Machine-learning estimates, not calculations

AuI(001) [P4_2/ncm] on top of InGaAs2(100) [P-4m2] [zincblende (110)]; ML-r2SCAN+rVV10; work of separation: 0.2 J m-2
I4/mcm W5Si3(101) on R-3m KLaTe2(0001); ML-r2SCAN+rVV10 (remark: this method failed a lab check: work of separation); work of separation: 0.4 J m-2
Ti3AlC2(0001) [P6_3/mmc] on top of Ru5Si3(110) [Pbam]; ML-r2SCAN+rVV10; work of separation: 5.1 J m-2
Ca(111) [Fm-3m] on top of Rb2O(110) [Fm-3m]; ML-r2SCAN+rVV10 (remark: this method failed a lab check: work of separation); work of separation: 0.8 J m-2
Pr(0001) [P6_3/mmc] on top of TiSi2(010) [Fddd]; ML-r2SCAN+rVV10; work of separation: 2.7 J m-2
Sr(001) coating on Mo-terminated Mo3Si(001) (A15 type); ML-r2SCAN+rVV10 (remark: this method has passed no lab check, and failed one on pairs that react); work of separation: 1.7 J m-2
CoGa(110) [Pm-3m] on top of LuPd(110) [Pm-3m]; ML-r2SCAN+rVV10; work of separation: 2.9 J m-2
Pnma Ni2Si(100) on I-4 Ti3Ge(110); ML-r2SCAN+rVV10; work of separation: 4 J m-2
WTe2(001) [Pmn2_1] on top of Ta2GaC(0001) [P6_3/mmc]; ML-r2SCAN+rVV10; work of separation: 1.7 J m-2
NaLuS2(0001) [R-3m] on top of PbI2(0001) [P6_3mc]; ML-r2SCAN+rVV10; work of separation: 0.2 J m-2
FeCo(110) [Pm-3m] on top of InGaN2(100) [Pmc2_1] [wurtzite (11-20)]; ML-r2SCAN+rVV10 (remark: this method failed a lab check: work of separation); work of separation: 2.7 J m-2
Ir(111) coating on ZnF2(110) (rutile type); ML-r2SCAN+rVV10 (remark: this method failed a lab check: a work of adhesion's change between two substrates); work of separation: 0.7 J m-2
Cmcm CaAg(010) on P6/mmm NbB2(0001); ML-r2SCAN+rVV10; work of separation: 2.4 J m-2
Ta2N(10-10) [P-31m] on top of LaAlO3(10-14) [R-3c]; ML-r2SCAN+rVV10 (remark: this method failed a lab check: work of separation); work of separation: 1.9 J m-2
W5Si3(101) [I4/mcm] on top of CuGaTe2(110) [I-42d]; ML-r2SCAN+rVV10 (remark: this method failed a lab check: work of separation); work of separation: 1.9 J m-2
Fd-3m Bi2Ir2O7(100) on Fm-3m CdO(100); ML-r2SCAN+rVV10 (remark: this method failed a lab check: work of separation); work of separation: 1 J m-2